Estimates for ideal, clean interfaces

crystal, theory, remark, work of separation [J m⁻²]
P6̄2m Pd₂Si(112̄1) on a P3̄m1 BaMg₂Bi₂(0001) substrate, surrogate r2SCAN+rVV10, this method failed a lab check: work of separation, 1.39
P63/mmc Ti3SiC2(10-12) on Fm-3m LaSe(100), surrogate r2SCAN+rVV10, -, 1.61